Surrogate-model predictions

Task: estimate the surrogate r²SCAN+rVV10 result for CuZn(110)/MoB(112) (remark: this method has passed no lab check, and failed one on pairs that react).
Answer: W_sep 3.3 J m-2

Task: estimate the surrogate r²SCAN+rVV10 result for cubic HoTe(100)/hexagonal MgB2(10-11).
Answer: W_sep 1.3 J m-2

Q: What does surrogate r²SCAN+rVV10 give for cubic CoGa(110)/hexagonal Ru(0001)?
A: The W_sep is 4.6 J m-2.

Q: What does surrogate r²SCAN+rVV10 give for Pnnm PtGe2(110) on Fm-3m Ag(100)?
A: The W_sep is 1.6 J m-2.

Task: estimate the surrogate r²SCAN+rVV10 result for Im-3m Fe(111) on P63/mmc Ta2GaC(0001).
Answer: W_sep 4.6 J m-2

Task: estimate the surrogate r²SCAN+rVV10 result for hexagonal Zn(0001)/tetragonal Sn(101).
Answer: W_sep 0.9 J m-2

Q: What does surrogate r²SCAN+rVV10 give for Fd-3m ZrW2(110) on R-3m RbSmSe2(10-14) (remark: this method failed a lab check: work of separation)?
A: The W_sep is 1.8 J m-2.

Task: estimate the surrogate r²SCAN+rVV10 result for tetragonal MgH2(110)/cubic KCl(100).
Answer: W_sep 0.3 J m-2

Task: estimate the surrogate r²SCAN+rVV10 result for cubic NiMnSb(100)/rhombohedral GeTe(11-20) (remark: this method failed a lab check: work of separation).
Answer: W_sep 1.9 J m-2

Task: estimate the surrogate r²SCAN+rVV10 result for trigonal CaMg2Sb2(10-11)/monoclinic Nb2O5(100).
Answer: W_sep 1 J m-2

Q: What does surrogate r²SCAN+rVV10 give for tetragonal ZnF2(110)/cubic Li3Sb(100)?
A: The W_sep is 1.4 J m-2.

Q: What does surrogate r²SCAN+rVV10 give for FeB-type ZrGe(110)/cubic HfW2(100)?
A: The W_sep is 4.1 J m-2.

Task: estimate the surrogate r²SCAN+rVV10 result for tetragonal Hf3Si2(111)/orthorhombic NiSi(111).
Answer: W_sep 3.7 J m-2

Q: What does surrogate r²SCAN+rVV10 give for hexagonal LaBr3(10-10)/rhombohedral RbPrSe2(0001)?
A: The W_sep is 0.4 J m-2.

Q: What does surrogate r²SCAN+rVV10 give for P-3m1 Ti2O(0001) on P-3m1 La2O3(01-11) (remark: this method failed a lab check: work of separation)?
A: The W_sep is 1.9 J m-2.

Q: What does surrogate r²SCAN+rVV10 give for cubic CsAu(110)/cubic ZnS(110)?
A: The W_sep is 0.5 J m-2.